crystal	space group	theory	predicted band gap [eV]
Hf2Zr6Te2SO23	P21	ML-DFT-HSE06	4.3
Co₂NbAl	No. 225	ML-DFT-HSE06	0.0
NaGaCr2O8	C2/m	ML-DFT-HSE06	3.5
Ca₂ZrCd₂TeSe₄S	No. 7	ML-HSEsol	1.5